crystal & functional & remark & interface separation energy [J/m²] \\
\hline
Au(111) deposited on K2NiF4-type Sr₂TiO₄(001) & ML-r2SCAN+rVV10 & this method failed a lab check & 0.82 \\